Estimates, from a fitted model

# ML-estimated forbidden gap [eV]; ML-estimated high-frequency permittivity; ML-estimated Debye characteristic temperature [kelvin]; ML-estimated melting temperature T_m [K]
CsCd4Ga4.85Al0.15S12, 3.11 4.92 239 1269
Be0.2Cu1.8O, 2.12 6.6 246 1423
AuSe0.4S0.6Cl7, 2.49 3.97 125 322
CrFe1.392O0.4S2.6, 0.80 10.9 351 1484
BiCuTeCl2, 1.03 8.7 171 760
WO2.87F0.13, 3.18 5.1 371 1505
CdAg2(PSe3)2, 1.98 7.4 172 877
Br6Fe4Te (Imm2), 3.14 4.63 151 801
CeTe0.06O1.94, 3.22 5.2 439 2808
Ga1.54Al0.46O3, 5.29 3.45 608 2000
Mg2Ge0.5Si0.5, 0.75 13.7 521 1338
SnRb2ICl5 (Fm-3m), 2.94 2.96 140 758
As0.06GaSb0.94, 0.66 14.3 274 962
Cs2I6Se, 1.30 6.3 103 714
SrGa10O15, 4.73 3.72 549 1765
Sr4Co0.3Mn2.7O10, 1.48 5.1 445 1779